Estimates for ideal, clean interfaces

film of gold(001) on lanthanum scandate (010) by ML-predicted r2SCAN+rVV10 (remark: this method failed a lab check: a work of adhesion's change between two substrates) → ideal work of separation 1.23 J/m²
cubic lanthanum(100)/α-Ta(110) interface by ML-predicted r2SCAN+rVV10 → ideal work of separation 2.73 J/m²
film of iridium(111) on MoN-ended molybdenum mononitride (11−20) by ML-predicted r2SCAN+rVV10 (remark: this method has passed no lab check, and failed one on pairs that react) → ideal work of separation 4.18 J/m²
film of cerium(111) on osmium diboride (110) by ML-predicted r2SCAN+rVV10 (remark: this method has passed no lab check, and failed one on pairs that react) → ideal work of separation 3.73 J/m²